Calculated results with some random noise added

We ran approximate HSE06 on an empty C lattice site and substitutional O on the C site on neighbouring sites in 4H-SiC and found that its energy released by the reaction O_C(+2) + v_C(0) → O_C–v_C(+2) is 1.14 eV.

We ran approximate HSE06 on Cu on Ca moving with a neighbouring V_Ca with charge -2 in CaF2 (Fm-3m) (fluorite-type, unpaired electrons: 1) and found that its migration barrier (in all three dimensions) is 1.69 eV.

When Sn substituting for Ga directly beside Zn on the Ga sublattice in wurtzite GaN is calculated with approximate HSE06, the binding energy, neutral complex from neutral partners is 3.43 eV.

When the -3 state of N in interstitial configuration in ZrSiO4 (zircon-type) is calculated with approximate r2SCAN, the rate-limiting migration barrier (in all three dimensions) is 2.21 eV.

We ran approximate HSE06 on the B_Si-B_Si pair in α-quartz SiO2 and found that its energy of the -1/-2 transition above the valence band top is 3.65 eV.

We ran approximate HSE06 on Si on Sc's site next to a vacancy of O in cubic Sc2O3 (Ia-3) and found that its binding energy of the complex formed via Si_Sc(-1) + v_O(0) → Si_Sc–v_O(-1) is 1.33 eV.

We ran approximate HSE06 on zinc in place of one aluminum atom beside an oxygen atom occupying a nitrogen site in wurtzite AlN and found that its binding energy for all-neutral constituents is 6.11 eV.

We ran approximate HSE06 on the As_Ge-V_O complex in argutite (GeO2) and found that its thermodynamic charge transition level (+3/+1) from the valence band is 1.28 eV.

When the nearest-neighbour configuration of the Zn-on-Ga substitution and H at an interstitial site in β-Ga2O3 (C2/m) is calculated with approximate HSE06, the stabilization energy of the pair in Zn_Ga(-1) + H_i(+1) → Zn_Ga–H_i(0) is 0.5 eV.

When the C_Al substitutional defect paired with Ca at a site normally held by Al at nearest-neighbour distance in sapphire (Al2O3) is calculated with approximate HSE06, the -2/-3 charge-state transition energy above the VBM is 6.82 eV.

We ran approximate HSE06 on a nearest-neighbor pair of a carbon atom occupying a germanium site and substitutional bismuth on the germanium sublattice in diamond-cubic Ge and found that its transition level below conduction band (+1/0) is 0.36 eV.

We ran approximate HSE06 on fluorine in place of one oxygen atom paired with a V_Sn vacancy in rutile SnO2 (P42/mnm) (remark: F_O–v_Sn can rearrange into a lower defect; v_Sn(-4) may not be converged; v_Sn can rearrange into a lower defect) and found that its binding energy for E_F pinned at the conduction band's bottom is 2.75 eV.